Machine-learning estimates, not calculations

ML-r²SCAN+rVV10 predicts that tetragonal TiAl₃(001) on a tetragonal NdOBr(001) substrate (remark: this method failed a lab check: work of separation) has a work of separation of 0.41 J/m². ML-r²SCAN+rVV10 predicts that hexagonal TaGe₂(101̄0) on a tetragonal FeNi(101) substrate has a work of separation of 3.23 J/m². ML-r²SCAN+rVV10 predicts that Li(110) on Ta-ended TaN(10−12) (tungsten carbide structure) (remark: this method has passed no lab check, and failed one on pairs that react) has a work of separation of 2.22 J/m². ML-r²SCAN+rVV10 predicts that cubic TaIr₃(100) on a tetragonal NbGa₃(101) substrate has a work of separation of 4.43 J/m². ML-r²SCAN+rVV10 predicts that cubic Co₂MnSi(111) on a monoclinic Pt₆Si₅(001) substrate has a work of separation of 4.3 J/m². ML-r²SCAN+rVV10 gives hexagonal NbGe₂(101̄0) on a cubic PdGa(100) substrate a work of separation of 2.5 J/m². ML-r²SCAN+rVV10 gives C2/m CoGe(001) on I4/mcm Cr5B3(001) a work of separation of 5.04 J/m². ML-r²SCAN+rVV10 gives tetragonal FePt(101) on a cubic HoRh(111) substrate a work of separation of 3.37 J/m². ML-r²SCAN+rVV10 gives tetragonal Hf₃Si₂(110) on a cubic Cu(110) substrate a work of separation of 4.09 J/m². ML-r²SCAN+rVV10 predicts that orthorhombic WP₂(010) on a hexagonal Ti₃Al(101̄0) substrate has a work of separation of 3.59 J/m². ML-r²SCAN+rVV10 predicts that Pm-3m ErMg(111) on R-3m KLaTe2(0001) (remark: this method failed a lab check: work of separation) has a work of separation of 0.55 J/m². ML-r²SCAN+rVV10 predicts that hexagonal NbSi₂(0001) on a trigonal Mg₃Sb₂(101̄1) substrate (remark: this method failed a lab check: work of separation) has a work of separation of 1.57 J/m². ML-r²SCAN+rVV10 gives tetragonal MnF₂(100) on a rhombohedral AgScO₂(011̄2) substrate a work of separation of 0.81 J/m². ML-r²SCAN+rVV10 predicts that orthorhombic YAlO₃(110) on a rhombohedral InF₃(0001) substrate has a work of separation of 1.45 J/m². ML-r²SCAN+rVV10 gives hexagonal NbN(101̄0) on a tetragonal IrO₂(110) substrate a work of separation of 1.53 J/m². ML-r²SCAN+rVV10 predicts that tetragonal CuAl₂(101) on a tetragonal Hf₅Te₄(110) substrate has a work of separation of 1.25 J/m². ML-r²SCAN+rVV10 gives I4/mcm Ir3Si(110) on Pa-3 SrN2O6(100) (remark: this method failed a lab check: work of separation) a work of separation of 0.95 J/m². ML-r²SCAN+rVV10 gives rhombohedral KNO₃(112̄0) on an orthorhombic ZnGeN₂(100) substrate a work of separation of 0.64 J/m². ML-r²SCAN+rVV10 predicts that cubic SrPd₂(111) on a cubic Si(110) substrate (remark: this method failed a lab check: work of separation) has a work of separation of 2.29 J/m². ML-r²SCAN+rVV10 gives cubic PbF₂(111) on a cubic CdSe(111)A substrate a work of separation of 0.66 J/m². ML-r²SCAN+rVV10 gives tetragonal Ba₂ZrO₄(001) on an orthorhombic SrCaGe(001) substrate a work of separation of 0.75 J/m². ML-r²SCAN+rVV10 predicts that La(001) deposited on brookite-type TiO₂(001) (remark: this method failed a lab check: a work of adhesion's change between two substrates) has a work of separation of 2.07 J/m². ML-r²SCAN+rVV10 predicts that cubic Pd(111) on a cubic Nb(100) substrate has a work of separation of 4.81 J/m². ML-r²SCAN+rVV10 gives cubic Na₂Se(111) on an orthorhombic Li₂PdO₂(001) substrate a work of separation of 0.41 J/m². ML-r²SCAN+rVV10 predicts that P63/mmc Ti(10-11) on P6/mmm ThIr5(0001) has a work of separation of 6.79 J/m². ML-r²SCAN+rVV10 predicts that cubic MgCu₂(111) on a cubic Nb₃Au(111) substrate has a work of separation of 3.59 J/m². ML-r²SCAN+rVV10 predicts that cubic TiC(100) on a hexagonal SrPd₅(101̄0) substrate has a work of separation of 2.38 J/m². ML-r²SCAN+rVV10 predicts that hexagonal Zn(0001) on a cubic Co₂MnAl(111) substrate has a work of separation of 3.22 J/m². ML-r²SCAN+rVV10 predicts that V(110) deposited on WSi₂(110) (remark: this method has passed no lab check, and failed one on pairs that react) has a work of separation of 5.04 J/m². ML-r²SCAN+rVV10 gives trigonal Ta₂C(011̄1) on a cubic YH₂(111) substrate a work of separation of 2.13 J/m². ML-r²SCAN+rVV10 predicts that hexagonal VB₂(101̄1) on a cubic TaN(100) substrate has a work of separation of 2.98 J/m². ML-r²SCAN+rVV10 predicts that cubic Ir₃Ge₇(100) on an orthorhombic Ba₂PdF₆(100) substrate (remark: this method failed a lab check: work of separation) has a work of separation of 0.92 J/m².